| Formula | Symmetry | Functional | Mean electron effective mass [electron masses] |
|---|---|---|---|
| monoclinic Cs2YScCo2O6 | #9 | ML-r2SCAN+rVV10 | 1.7 |
| triclinic Sr7BiW16O48 | #1 | ML-r2SCAN+U | 9 |
| Cs2Sn3F8 | P-1 | ML-r²SCAN | 1.2 |
| orthorhombic Mg2Ho4Ti5O18 | #19 | ML-r²SCAN | 5 |
| triclinic BaCaTi4Sn2O12 | #2 | ML-r²SCAN | 1.8 |
| trigonal BaZn2P2 | #164 | ML-r2SCAN+rVV10, without spin-orbit coupling, over all directions | 0.3 |
| triclinic C8H14N4S | #2 | ML-r2SCAN+rVV10 | 5 |
| C15H13AgN8O3 | P-1 | ML-r2SCAN+rVV10 | 7 |
| YMoO4Br | C2/m | ML-r²SCAN | 1.5 |
| triclinic BeCr2PaO6 | #1 | ML-r2SCAN+U | 9 |
| monoclinic Rb2Ba2Po2S | #12 | ML-r2SCAN+rVV10 | 0.3 |
| monoclinic Ni2VO3(AsO4) | #9 | ML-r2SCAN+U | 8 |
| Sb4Se5Cl2 | Pnma | ML-r2SCAN+rVV10 | 0.5 |
| cubic Ca2GdPuO6 | #225 | ML-r²SCAN | 10 |
| K2MoO4 | Fd-3m | ML-r²SCAN | 7 |
| Sc2TeS2 | Fdd2 | ML-r²SCAN | 0.7 |